# Machine-learning estimates for possibly hypothetical materials (not calculations)

[ML-hybrid DFT (HSE06)] Ag3SO4 (Fm-3m): electronic permittivity = 3.80
[ML-hybrid DFT (HSE06)] La4Pb3O12 (R3c): electronic permittivity = 4.83
[ML-hybrid DFT (HSE06)] BiRhF6 (R-3): electronic permittivity = 3.00
[ML-hybrid DFT (HSE06)] InVF6 (R-3): electronic permittivity = 2.31
[ML-DFT (r2SCAN)] CaBiAlB2O7 (Cmm2): electronic permittivity = 3.88
[ML-r2SCAN and HSE06] Sr2HoRuO6 (Fm-3m): electronic permittivity = 4.85
[ML-DFT (r2SCAN)] LiGaTe2 (P-4m2): electronic permittivity by r2SCAN = 7.02
[ML-DFT (r2SCAN)] K8TlAuS6O8 (P-1): electronic permittivity by r2SCAN = 3.05
[ML-hybrid DFT (HSE06)] LuBi2O4Cl (P-62m): electronic permittivity = 4.93
[ML-DFT (r2SCAN)] ScAlTe3 (Cc): electronic permittivity by r2SCAN = 8.2
[ML-hybrid DFT (HSE06)] GeB2As4O11 (C2): electronic permittivity = 2.87
[ML-r2SCANh] K2CuAlAs2 (Ibam): electronic permittivity = 6.78
[ML-DFT (r2SCAN)] Cu2CdSnTe2S2 (C2): electronic permittivity by r2SCAN = 12.4
[ML-hybrid DFT (HSE06)] Cu2FeAlO4 (P-3m1): electronic permittivity = 5.62
[ML-DFT (r2SCAN)] NaBiTi2O6 (Pmc21): electronic permittivity = 5.64
[ML-DFT (r2SCAN)] Cs2RbV3Bi2O12 (C2/c): electronic permittivity by r2SCAN = 3.68